Estimated by a model fitted to DFT

Within ML-r²SCAN+rVV10, a film of hexagonal BaNiO3(11-20) on tetragonal Ag2BaGeS4(001) is found to have a work of separation of 0.65 J/m².
Te<sub>2</sub>SO<sub>7</sub>(010) deposited on ZrSiO<sub>4</sub>(110) was studied in ML-r²SCAN+rVV10, where its work of separation equals 0.33 J/m².